compound  theory  remark  result
film of hexagonal GaN(11-20) on Y2SiO5(20-1)  ML-r2SCAN+rVV10 with HSE06 band edges  -  valence band lineup (GaN measured from Y2SiO5) 1.6 eV
film of CaF2(110) on La2O2Te(102)  ML-r2SCAN+rVV10 with HSE06 band edges  -  valence band lineup (CaF2 measured from La2O2Te) -5.8 eV
film of Li2O(111) on Ta3N5(001)  ML-r2SCAN+rVV10 with HSE06 band edges  -  valence band lineup (Li2O measured from Ta3N5) -1.8 eV
film of RbTbSe2(10-14) on CuInS2(103)  ML-r2SCAN+rVV10 with HSE06 band edges  4f levels left out  valence band lineup (RbTbSe2 measured from CuInS2) -0.3 eV
film of CaTiO3(001) on cubic C(110)  ML-r2SCAN+rVV10 with HSE06 band edges  -  valence band lineup (CaTiO3 measured from C) -2.1 eV
film of KNdS2(0001) on CuGaSe2(101), coincidence cell 2  ML-r2SCAN+rVV10 with HSE06 band edges  4f levels left out  valence band lineup (KNdS2 measured from CuGaSe2) 1.1 eV
Fm-3m RbCl(100) on Pnma GeS(100)  ML-r2SCAN+rVV10 with HSE06 band edges  -  valence band lineup (RbCl measured from GeS) -2.2 eV
film of rhombohedral Al2O3(0001) on CdZnTe2(001) [zincblende (100)]  ML-r2SCAN+rVV10 with HSE06 band edges  -  valence band lineup (Al2O3 measured from CdZnTe2) -2.6 eV